Compound & Space group & System & Method & Solution enthalpy referenced to the pure solute element [eV] \\
\hline
body-centered cubic Mo & - & tungsten dissolved at low concentration & ML-r²SCAN & -0.2 \\
cubic Ni & Fm-3m, No. 225 & chromium dissolved at low concentration & ML-r²SCAN & 0.1 \\